Surrogate-model predictions

{"compound": "Cr (110) on top of layered boron nitride-type BN (0001)", "method": "ML-predicted r2SCAN+rVV10", "remark": "this method failed its lab check", "interfacial work of separation [J m-2]": 1.26}
{"compound": "tetragonal Sn (100)/trigonal NiTe2 (0001) stack", "method": "ML-predicted r2SCAN+rVV10", "interfacial work of separation [J m-2]": 0.66}
{"compound": "CaCu5-type YCo5 (10-10)/hexagonal WC (10-10) stack", "method": "ML-predicted r2SCAN+rVV10", "interfacial work of separation [J m-2]": 4.18}
{"compound": "F-43m SiC(110) on Fm-3m RbCl(110)", "method": "ML-predicted r2SCAN+rVV10", "interfacial work of separation [J m-2]": 0.5}
{"compound": "fcc Ni (111)/cubic CaS (100) stack", "method": "ML-predicted r2SCAN+rVV10", "remark": "this method failed a lab check: work of separation", "interfacial work of separation [J m-2]": 1.19}
{"compound": "Zr (0001) on top of AlN (10−10)", "method": "ML-predicted r2SCAN+rVV10", "remark": "this method failed its lab check", "interfacial work of separation [J m-2]": 2.88}
{"compound": "cubic LaZn (100)/tetragonal ZnP2 (001) stack", "method": "ML-predicted r2SCAN+rVV10", "remark": "this method failed a lab check: work of separation", "interfacial work of separation [J m-2]": 1.88}
{"compound": "hexagonal Y5Ge3 (10-10)/monoclinic BaBiO3 (10-1) stack", "method": "ML-predicted r2SCAN+rVV10", "remark": "this method failed a lab check: work of separation", "interfacial work of separation [J m-2]": 4.57}
{"compound": "orthorhombic Cu2SnTe3 (121)/cubic SrO (100) stack", "method": "ML-predicted r2SCAN+rVV10", "remark": "this method failed a lab check: work of separation", "interfacial work of separation [J m-2]": 0.46}
{"compound": "Fm-3m PrH2(111) on Fm-3m LaH2(111)", "method": "ML-predicted r2SCAN+rVV10", "interfacial work of separation [J m-2]": 1.67}
{"compound": "zinc-blende ZnTe (100)/cubic MgSe (100) stack", "method": "ML-predicted r2SCAN+rVV10", "interfacial work of separation [J m-2]": 0.37}
{"compound": "bcc W (110)/rhombohedral La2GeI2 (0001) stack", "method": "ML-predicted r2SCAN+rVV10", "remark": "this method failed a lab check: work of separation", "interfacial work of separation [J m-2]": 0.45}
{"compound": "cubic Ir (110)/C15 YPt2 (111) stack", "method": "ML-predicted r2SCAN+rVV10", "interfacial work of separation [J m-2]": 4.78}
{"compound": "orthorhombic BaAg2 (011)/rhombohedral Zr3O (11-23) stack", "method": "ML-predicted r2SCAN+rVV10", "interfacial work of separation [J m-2]": 1.92}
{"compound": "C15 PrMg2 (111)/rhombohedral Y2C (10-14) stack", "method": "ML-predicted r2SCAN+rVV10", "interfacial work of separation [J m-2]": 1.5}
{"compound": "cubic SrO (100)/tetragonal SrWO4 (112) stack", "method": "ML-predicted r2SCAN+rVV10", "interfacial work of separation [J m-2]": 0.69}
{"compound": "cubic ScPd3 (111)/B2 HoRh (111) stack", "method": "ML-predicted r2SCAN+rVV10", "interfacial work of separation [J m-2]": 3.2}
{"compound": "rhombohedral KTbS2 (10-14)/tetragonal ZnGeAs2 (110) stack", "method": "ML-predicted r2SCAN+rVV10", "interfacial work of separation [J m-2]": 0.45}
{"compound": "Cu3Au-type PaIr3 (100)/hexagonal VB2 (10-12) stack", "method": "ML-predicted r2SCAN+rVV10", "interfacial work of separation [J m-2]": 5.49}
{"compound": "cubic Laves phase PrPt2 (100)/C15 NdPt2 (100) stack", "method": "ML-predicted r2SCAN+rVV10", "interfacial work of separation [J m-2]": 4.05}
{"compound": "hexagonal Ru (0001)/hexagonal WS2 (0001) stack", "method": "ML-predicted r2SCAN+rVV10", "remark": "this method failed a lab check: work of separation", "interfacial work of separation [J m-2]": 1.47}
{"compound": "orthorhombic Cr3C2 (101)/rutile IrO2 (100) stack", "method": "ML-predicted r2SCAN+rVV10", "interfacial work of separation [J m-2]": 3.82}
{"compound": "R-3m PtCoO2(0001) on Pca21 HfO2(110)", "method": "ML-predicted r2SCAN+rVV10", "remark": "this method failed a lab check: work of separation", "interfacial work of separation [J m-2]": 3.37}
{"compound": "orthorhombic YF3 (010)/cubic Mg2Ge (110) stack", "method": "ML-predicted r2SCAN+rVV10", "interfacial work of separation [J m-2]": 0.91}
{"compound": "tetragonal TaAs (103)/tetragonal TeO2 (110) stack", "method": "ML-predicted r2SCAN+rVV10", "remark": "this method failed a lab check: work of separation", "interfacial work of separation [J m-2]": 0.99}
{"compound": "TiN (001) on top of V-terminated VB2 (0001)", "method": "ML-predicted r2SCAN+rVV10", "remark": "this method has passed no lab check, and failed one on pairs that react", "interfacial work of separation [J m-2]": 3.18}
{"compound": "P6/mmm ZrB2(11-20) on P4/nmm BaHI(001)", "method": "ML-predicted r2SCAN+rVV10", "remark": "this method failed a lab check: work of separation", "interfacial work of separation [J m-2]": 0.46}
{"compound": "tetragonal Ta2Si (101)/orthorhombic Si2N2O (110) stack", "method": "ML-predicted r2SCAN+rVV10", "remark": "this method failed a lab check: work of separation", "interfacial work of separation [J m-2]": 2.6}
{"compound": "orthorhombic Cu3Ge (100)/rhombohedral TlBiTe2 (0001) stack", "method": "ML-predicted r2SCAN+rVV10", "remark": "this method failed a lab check: work of separation", "interfacial work of separation [J m-2]": 0.66}
{"compound": "tetragonal InBi (001)/cubic NbC (100) stack", "method": "ML-predicted r2SCAN+rVV10", "interfacial work of separation [J m-2]": 0.76}
{"compound": "perovskite GdGaO3 (100)/cubic CeO2 (110) stack", "method": "ML-predicted r2SCAN+rVV10", "interfacial work of separation [J m-2]": 1.89}
{"compound": "P63/mcm Hf5Ge3(10-10) on Fm-3m TaN(100)", "method": "ML-predicted r2SCAN+rVV10", "interfacial work of separation [J m-2]": 3.35}